Machine-learning estimates, not calculations

Within surrogate DFT-HSE06, O on Si's site next to interstitial Ni in 3C-SiC (F-43m) is found to have an E$_{b}$ (Fermi level at the valence band maximum, positive means attraction) of 0.05 eV.
The complex formed by Be in an interstitial position and H in an interstitial position in diamond (C) was studied in estimated DFT-HSE06, where its E$_{b}$ (Fermi level at the conduction band minimum, positive means attraction) equals 1.26 eV.
Within estimated DFT-HSE06, the complex formed by a F dopant on a S site and a Mg dopant on a Mo site in 2H-MoS$_{2}$ is found to have an E$_{b}$ (F$_{\mathrm{S}}^{+}$ + Mg$_{\mathrm{Mo}}^{2-}$ ⇌ (F$_{\mathrm{S}}$–Mg$_{\mathrm{Mo}}$)$^{-}$, positive means attraction) of 2.14 eV.
The complex formed by a Re dopant on a Ge site and C in an interstitial position in zinc-blende Si$_{0.5}$Ge$_{0.5}$ (an ordered alloy) was studied in ML-DFT-HSE06, where its E$_{b}$ (neutral defects, positive means attraction) equals 1.79 eV.
The complex formed by an Al dopant on a Si site and a P dopant on an O site in sinoite (Si$_{2}$N$_{2}$O) was studied in estimated DFT-HSE06, where its E$_{b}$ (Al$_{\mathrm{Si}}^{-}$ + P$_{\mathrm{O}}^{-}$ ⇌ (Al$_{\mathrm{Si}}$–P$_{\mathrm{O}}$)$^{2-}$, positive means attraction) equals -1.15 eV.
The complex formed by a C dopant on an As site and a F dopant on an As site in zinc-blende GaAs was studied in surrogate DFT-HSE06, where its E$_{b}$ (C$_{\mathrm{As}}^{-}$ + F$_{\mathrm{As}}^{2+}$ ⇌ (C$_{\mathrm{As}}$–F$_{\mathrm{As}}$)$^{+}$, positive means attraction) equals 0.63 eV.
Within ML-predicted DFT-HSE06, C on Ga's site next to a vacancy of Ga in zinc-blende GaSb (F-43m) is found to have an E$_{b}$ (neutral defects, positive means attraction) of 1.19 eV.
The complex formed by H in an interstitial position and K in an interstitial position in α-Al$_{2}$O$_{3}$ (R-3c) was studied in ML-predicted DFT-HSE06, where its E$_{b}$ (neutral defects, positive means attraction) equals 4.12 eV.
Within surrogate DFT-HSE06, the complex formed by C in an interstitial position and K in an interstitial position in tungstenite (WS$_{2}$) (P6$_{3}$/mmc) is found to have an E$_{b}$ (C$_{\mathrm{i}}^{-}$ + K$_{\mathrm{i}}^{+}$ ⇌ (C$_{\mathrm{i}}$–K$_{\mathrm{i}}$)$^{0}$, positive means attraction) of 0.96 eV.
The complex formed by a Be dopant on an In site and a C dopant on an O site in bixbyite In$_{2}$O$_{3}$ (Ia-3) was studied in surrogate DFT-HSE06, where its E$_{b}$ (Fermi level in the middle of the gap, positive means attraction) equals 4.24 eV.
The complex formed by a Li dopant on a Ga site and F in an interstitial position in beta-Ga$_{2}$O$_{3}$ (C2/m) was studied in estimated DFT-HSE06, where its E$_{b}$ (Li$_{\mathrm{Ga}}^{0}$ + F$_{\mathrm{i}}^{0}$ ⇌ (Li$_{\mathrm{Ga}}$–F$_{\mathrm{i}}$)$^{0}$, positive means attraction) equals 1.58 eV.
Mg on Ga's site next to a vacancy of Ga in wurtzite GaN (P63mc) was studied in surrogate DFT-HSE06, where its E$_{b}$ (Mg$_{\mathrm{Ga}}^{0}$ + Vac$_{\mathrm{Ga}}^{+}$ ⇌ (Mg$_{\mathrm{Ga}}$–Vac$_{\mathrm{Ga}}$)$^{+}$, positive means attraction) equals 1.01 eV.
Within ML-DFT-HSE06, the complex formed by a Si dopant on an O site and Na in an interstitial position in alpha-quartz GeO$_{2}$ (P3$_{1}$21) is found to have an E$_{b}$ (Si$_{\mathrm{O}}^{2-}$ + Na$_{\mathrm{i}}^{+}$ ⇌ (Si$_{\mathrm{O}}$–Na$_{\mathrm{i}}$)$^{-}$, positive means attraction) of 2.32 eV.
Within ML-estimated DFT-HSE06, the complex formed by a Hf dopant on a La site and Co in an interstitial position in A-La$_{2}$O$_{3}$ is found to have an E$_{b}$ (Hf$_{\mathrm{La}}^{+}$ + Co$_{\mathrm{i}}^{-}$ ⇌ (Hf$_{\mathrm{La}}$–Co$_{\mathrm{i}}$)$^{0}$, positive means attraction) of 0.68 eV.
Te on O's site next to interstitial K in wurtzite ZnO (P63mc) was studied in ML-predicted DFT-HSE06, where its E$_{b}$ (Te$_{\mathrm{O}}^{0}$ + K$_{\mathrm{i}}^{+}$ ⇌ (Te$_{\mathrm{O}}$–K$_{\mathrm{i}}$)$^{+}$, positive means attraction) equals 0.21 eV.
Within ML-DFT-HSE06, the complex formed by an Al dopant on an In site and a Ge dopant on a Zn site in InGaZnO$_{4}$ (P2/m) (an ordered alloy) is found to have an E$_{b}$ (Al$_{\mathrm{In}}^{0}$ + Ge$_{\mathrm{Zn}}^{2+}$ ⇌ (Al$_{\mathrm{In}}$–Ge$_{\mathrm{Zn}}$)$^{2+}$, positive means attraction) of 0.01 eV.